Calculated results with some random noise added

We ran approximate HSE06 on the complex formed by carbon-site sulfur and a fluorine interstitial defect in 4H-SiC and found that its pairing energy (S<sub>C</sub><sup>2+</sup> + F<sub>i</sub><sup>1-</sup> -> (S<sub>C</sub>-F<sub>i</sub>)<sup>1+</sup>, positive means attraction) is 1.58 eV.
When the complex formed by aluminum-site carbon and aluminum-site silicon in corundum (Al<sub>2</sub>O<sub>3</sub>) is calculated with approximate HSE06, the donor ionization energy (0/1+) is 3.06 eV.
When the complex formed by nitrogen-site carbon and gallium-site germanium in GaN is calculated with approximate HSE06, the pairing energy (C<sub>N</sub><sup>1-</sup> + Ge<sub>Ga</sub><sup>1+</sup> -> (C<sub>N</sub>-Ge<sub>Ga</sub>)<sup>0</sup>, positive means attraction) is 0.76 eV.
When the complex formed by gallium-site lithium and gallium-site zinc in β-Ga<sub>2</sub>O<sub>3</sub> (C2/m) is calculated with approximate HSE06, the pairing energy (Fermi energy at mid-gap, positive means attraction) is -0.39 eV.
When the complex formed by a missing boron atom and a hydrogen interstitial defect in h-BN (P6<sub>3</sub>/mmc) is calculated with approximate HSE06 (remark: v_B can rearrange into a lower defect), the pairing energy (Fermi energy at the valence band edge, positive means attraction) is 1.84 eV.
When La on Hf's site next to Si on Hf's site in HfSiO4 (I41/amd) is calculated with approximate HSE06, the pairing energy (La<sub>Hf</sub><sup>1-</sup> + Si<sub>Hf</sub><sup>2-</sup> -> (La<sub>Hf</sub>-Si<sub>Hf</sub>)<sup>3-</sup>, positive means attraction) is 0.08 eV.
We ran approximate HSE06 on the complex formed by a missing silicon atom and a fluorine interstitial defect in zincblende SiGe (ordered mixed crystal) (remark: v_Si–F_i(-1) can rearrange into a lower defect; v_Si–F_i(-2) can rearrange into a lower defect) and found that its E(2-/1-) - E<sub>VBM</sub> is 1.34 eV.
When interstitial H next to interstitial H in alpha-quartz GeO2 (P3121) is calculated with approximate HSE06 (remark: the host may rearrange around H_i(-1)), the pairing energy (H<sub>i</sub><sup>1-</sup> + H<sub>i</sub><sup>1+</sup> -> (H<sub>i</sub>-H<sub>i</sub>)<sup>0</sup>, positive means attraction) is 2.33 eV.
We ran approximate HSE06 on Mo on W's site next to P on Se's site in 2H-WSe2 (P63/mmc) and found that its pairing energy (Mo<sub>W</sub><sup>0</sup> + P<sub>Se</sub><sup>1-</sup> -> (Mo<sub>W</sub>-P<sub>Se</sub>)<sup>1-</sup>, positive means attraction) is 0.07 eV.
We ran approximate HSE06 on the complex formed by silicon-site boron and an oxygen-on-nitrogen antisite in sinoite (Si<sub>2</sub>N<sub>2</sub>O) and found that its pairing energy (B<sub>Si</sub><sup>0</sup> + O<sub>N</sub><sup>1+</sup> -> (B<sub>Si</sub>-O<sub>N</sub>)<sup>1+</sup>, positive means attraction) is 0.82 eV.
When F on O's site next to a vacancy of Hf in HfO2 (Pca21) is calculated with approximate HSE06 (remark: F_O–v_Hf can rearrange into a lower defect; v_Hf can rearrange into a lower defect), the pairing energy (F<sub>O</sub><sup>1+</sup> + v<sub>Hf</sub><sup>2-</sup> -> (F<sub>O</sub>-v<sub>Hf</sub>)<sup>1-</sup>, positive means attraction) is 1.51 eV.
We ran approximate HSE06 on the complex formed by phosphorus-site nitrogen and a missing phosphorus atom in GaP (remark: N_P–v_P(-3) can rearrange into a lower defect; N_P–v_P can rearrange into a lower defect) and found that its E(3-/1-) - E<sub>VBM</sub> is 2.48 eV.